Learned estimates of DFT results for known or invented materials

compound, functional, free energy of segregation to grain boundaries [eV]
scandium in tungsten at 450 K, ML-r2SCAN, -0.79
Te in Al at 500 K, ML-r2SCAN, -1.09
Zn in Ni at 650 K, ML-r2SCAN, -0.17
indium in iridium at 600 K, ML-r2SCAN, -0.80